orthorhombic GaSbO$_4$ in Pnc2, point defect B$_{Ga}$
functional: an ML model of the study of a defect (r2SCAN, against HSE06's band edges)
remark: further charges may be stable
defect formation energy at mid-gap under the most favorable growth conditions: 1.37 eV